ML-DFT (r2SCAN) gives vimsite (CaB₂O₂(OH)₄) a polaron-renormalized hole effective mass of 13.9 mₑ.
ML-r²SCAN+rVV10 and r²SCAN predicts that RbErS₂ (P6₃/mmc) has an electron Fröhlich coupling constant of 1.94.
ML-r²SCAN+rVV10 gives ScAlMoP₃ (R3̄m) a magnetization M of 0.000 μ_B/atom.
ML-DFT (r2SCAN) predicts that NbVMoP (P6₃mc) has a bulk resistivity × electron mean free path of 14.6 ×10⁻¹⁶ Ω m².
ML-r²SCAN+SOC predicts that BaAg2NiF6 (C2/m) has a valence-band linear Rashba/Dresselhaus spin-splitting coefficient of 0.0000 eV Å.
ML-DFT (r2SCAN) gives NiZrTe (P4/nmm) a DOS(EF) (with SOC) of 0.585 per eV per atom.
ML-r²SCAN+SOC gives Tl3CeY2S6 (C2/m) a r2SCAN-calculated gap including spin-orbit effects of 0.76 eV.
ML-DFT (r2SCAN) gives BaAg₂SiSe₂Te₂ (P1) an Eb (electron polaron) of 16 meV.
ML-DFT (r2SCAN) gives ScPd₃Si₂ (C2/m) a transverse contraction ratio of 0.346.
ML-DFT (r2SCAN) predicts that Dy₂B₄O₉ (P1̄) has an energy separation ΔE to the next valence band of 0.026 eV.
ML-DFT (r2SCAN) predicts that Ba₆Ga₂Co₃Pt₃ (Pmm2) has a Drude plasma energy (maximum over directions) of 2.11 eV.
ML-r²SCAN+rVV10 gives Al₃Sc (111)/δ-MoN-type MoN (101̄0) (remark: this method failed a lab check) a work of adhesion Wad (at most 2γ_metal) of 2.56 J/m^2.